Machine-learning estimates, not calculations

With estimated r2SCAN, we obtain for the -5 state of K_Y bound to a nearest-neighbour Y vacancy in Y2O3 (Ia-3) (bixbyite) a migration barrier of 2.51 eV.
With surrogate r2SCAN, we obtain for Ca_Zr with a neighbouring V_Zr carrying total charge -6 in ZrO2 (P21/c) (monoclinic) a migration energy of 2.32 eV.
With surrogate r2SCAN, we obtain for Ca hopping via vacancies in Al (Fm-3m) (fcc, on Al's site, paired with a vacancy of Al) an energy barrier for diffusion (excluding formation) of 1.3 eV.
Calculations on As on the O site paired with a O vacancy in the -1 charge state in SiO2 (α-quartz) with ML-r2SCAN yield a kinetic barrier to long-range diffusion of 4.59 eV.
Calculations on diffusing Au interstitials in charge state +1 in LiTaO3 (rhombohedral) with ML-estimated r2SCAN yield a hopping barrier for long-range diffusion of 1.29 eV.
With estimated r2SCAN, we obtain for Hf on interstitial sites carrying total charge +3 in zinc-blende ZnTe an activation energy for migration of 1.62 eV.
With estimated r2SCAN, we obtain for vacancy-mediated H diffusion in NiSi (Pnma) (orthorhombic, on Si's site, paired with a vacancy of Si) a hopping barrier for long-range diffusion of 1.02 eV.
With ML-r2SCAN, we obtain for interstitial Ta atoms with charge +2 in TiO2 (I41/amd) (anatase) a long-range migration barrier of 1.74 eV.
With ML-predicted HSE06, we obtain for migration of interstitial As in Sc2O3 (Ia-3) (bixbyite, charge +1) a migration enthalpy of 1.32 eV.
With estimated r2SCAN, we obtain for the +5 state of interstitial Nb in InGaZnO4 (P2/m) (ordered crystalline) a long-range migration barrier of 1.55 eV.
With ML-estimated r2SCAN, we obtain for interstitial Zr atoms carrying total charge +4 in Y3Al5O12 (Ia-3d) (garnet) a hopping barrier for long-range diffusion of 1.67 eV.
With ML-r2SCAN, we obtain for Cl_N–V_N pair in the +3 charge state in Si2N2O (Cmc21) (orthorhombic) an energy barrier for diffusion (excluding formation) of 4.41 eV.
With surrogate HSE06, we obtain for Br_int^0 in C (Fd-3m) (diamond-cubic) a migration energy of 4.92 eV.
Calculations on the +2 state of C substituting P and migrating via a P vacancy in InP (zinc-blende) with ML-HSE06 yield a rate-limiting migration barrier of 2.23 eV.
With ML-HSE06, we obtain for Ti on interstitial sites with charge +4 in wurtzite GaN a migration enthalpy of 1.79 eV.
With ML-estimated r2SCAN, we obtain for Sc_int carrying total charge +3 in Al2O3 (corundum) a migration barrier of 3.66 eV.